Values estimated by a neural network for materials that may not exist.

Crystal  Symmetry  System  Functional  Remark  Formation energy with Fermi level at valence band top (charge +1) [eV]
Cd4Te3S  Pmn2_1  substitutional Cl on the S site (Cl(S)), at the defect's most favorable μ limit  ML-r2SCAN+rVV10 with HSE06 band edges  further charges may be stable  -0.46
Ca5ZnO6  C2/m  H on O's site, in the growth that favours it most  ML-r2SCAN with HSE06 band edges  further charges may be stable  -1.27
Al2AsP  R3m  interstitial As (As(i)), at the defect's most favorable μ limit  ML-r2SCAN with HSE06 band edges  further charges may be stable  2.66
AgCaSb  Pnma  substitutional N on the Sb site (N(Sb)), at the defect's most favorable μ limit  ML-r2SCAN with HSE06 band edges  further charges may be stable  3.49
calcium cyanamide  R-3m  interstitial Ca (Ca(i)), at the defect's most favorable μ limit  ML-r2SCAN with HSE06 band edges  further charges may be stable  0.58
RbSbS2  P-1  H interstitial (H(i)), at the defect's most favorable μ limit  ML-r2SCAN+rVV10 with HSE06 band edges  further charges may be stable  -0.17
SiO2  P21/c  interstitial O, in the growth that favours it most  ML-r2SCAN+rVV10 with HSE06 band edges  further charges may be stable  2.24
Zn3Ca2SrSe2O12  P2_1  Ca vacancy defect (Vac(Ca)), at the defect's most favorable μ limit  ML-r2SCAN with HSE06 band edges  further charges may be stable  3.41
CsK2HoP2O8  P-3m1  H interstitial (H(i)), at the defect's most favorable μ limit  ML-r2SCAN with HSE06 band edges  further charges may be stable  -2.02
brownmillerite dicalcium aluminate  -  substitutional Si on the Al site (Si(Al)), at the defect's most favorable μ limit  ML-r2SCAN with HSE06 band edges  further charges may be stable  -2.64
KAuSe  Cmcm  As on Se's site, in the growth that favours it most  ML-r2SCAN+rVV10 with HSE06 band edges  further charges may be stable  1.08
Ag2CdZn3Ga2S8  P1  Cr on Ga's site, in the growth that favours it most  ML-r2SCAN with HSE06 band edges  further charges may be stable  0.27
Sn2Be2Sb3P  C2  H interstitial (H(i)), at the defect's most favorable μ limit  ML-r2SCAN with HSE06 band edges  further charges may be stable  1.53
NdTlS2  R-3m  substitutional Pb on the Tl site (Pb(Tl)), at the defect's most favorable μ limit  ML-r2SCAN+rVV10 with HSE06 band edges  further charges may be stable  -0.45
BiAsS4  P2_1/c  substitutional Cl on the S site (Cl(S)), at the defect's most favorable μ limit  ML-r2SCAN with HSE06 band edges  further charges may be stable  -0.54
Cd4TeSe2S  I-42m  substitutional In on the Cd site (In(Cd)), at the defect's most favorable μ limit  ML-r2SCAN+rVV10 with HSE06 band edges  further charges may be stable  -1.12
CuSbSe2  Pnma  Te on Sb's site, in the growth that favours it most  ML-r2SCAN+rVV10 with HSE06 band edges  further charges may be stable  0.36
CdMgS2  P3m1  interstitial S (S(i)), at the defect's most favorable μ limit  ML-r2SCAN+rVV10 with HSE06 band edges  further charges may be stable  0.82
indium(III) phosphide  P6_3mc  substitutional Gd on the In site (Gd(In)), at the defect's most favorable μ limit  ML-r2SCAN+rVV10 with HSE06 band edges  further charges may be stable  2.02
NiAgSbS3  P2_12_12_1  substitutional O on the Sb site (O(Sb)), at the defect's most favorable μ limit  ML-r2SCAN with HSE06 band edges  further charges may be stable  2.00
lutetium orthovanadate  I4_1/a  substitutional Cr on the Lu site (Cr(Lu)), at the defect's most favorable μ limit  ML-r2SCAN with HSE06 band edges  further charges may be stable  0.33
HgMg2Se3  Cc  H interstitial (H(i)), at the defect's most favorable μ limit  ML-r2SCAN+rVV10 with HSE06 band edges  further charges may be stable  0.21
LN  R-3  substitutional Fe on the Nb site (Fe(Nb)), at the defect's most favorable μ limit  ML-r2SCAN with HSE06 band edges  further charges may be stable  -0.11
LiAuF4  C2/c  Cl on F's site, in the growth that favours it most  ML-r2SCAN with HSE06 band edges  further charges may be stable  0.02
CaBa2O3  P-3m1  substitutional Li on the Ca site (Li(Ca)), at the defect's most favorable μ limit  ML-r2SCAN with HSE06 band edges  further charges may be stable  1.26
niobium iron antimonide half-Heusler  -  substitutional Te on the Sb site (Te(Sb)), at the defect's most favorable μ limit  ML-r2SCAN with HSE06 band edges  further charges may be stable  -0.26
BaSiTeO6  P312  substitutional Sb on the Te site (Sb(Te)), at the defect's most favorable μ limit  ML-r2SCAN with HSE06 band edges  further charges may be stable  1.38
Cd3S2Se  Cc  substitutional F on the Se site (F(Se)), at the defect's most favorable μ limit  ML-r2SCAN+rVV10 with HSE06 band edges  further charges may be stable  -0.33
molybdenum ditelluride  P-6m2  substitutional Ru on the Mo site (Ru(Mo)), at the defect's most favorable μ limit  ML-r2SCAN+rVV10 with HSE06 band edges  further charges may be stable  0.93
GaScSr2S5  Cmc2_1  H interstitial (H(i)), at the defect's most favorable μ limit  ML-r2SCAN with HSE06 band edges  further charges may be stable  -0.30
BaHg3Te4  P-43m  interstitial Te, in the growth that favours it most  ML-r2SCAN+rVV10 with HSE06 band edges  further charges may be stable  1.02